Estimates for ideal, clean interfaces

According to ML-predicted r2SCAN+rVV10, Pnma TiSi(001) on Pnnm CuSe2(010) has an interfacial work of separation of 1.9 J/m2.

At the ML-predicted r2SCAN+rVV10 level, P6/mmm CoSn(10-10) on Pm-3m NdB6(111) shows an interfacial work of separation of 2.1 J/m2.

At the ML-predicted r2SCAN+rVV10 level, Tl(10-11) on ThGe(100) shows an interfacial work of separation of 1.1 J/m2.

According to ML-predicted r2SCAN+rVV10, Sr(10-10) on BeSe(111)A (remark: this method failed a lab check: work of separation) has an interfacial work of separation of 1.1 J/m2.

According to ML-predicted r2SCAN+rVV10, Mo3Ge(100) on Cr(110) has an interfacial work of separation of 4.2 J/m2.

According to ML-predicted r2SCAN+rVV10, CoPt(100) on TeO3(01-12) (remark: this method failed a lab check: work of separation) has an interfacial work of separation of 3.2 J/m2.

According to ML-predicted r2SCAN+rVV10, Ag(111) on NiB(010) has an interfacial work of separation of 2.2 J/m2.

According to ML-predicted r2SCAN+rVV10, BaAg2(011) on HfIr3(111) has an interfacial work of separation of 2.2 J/m2.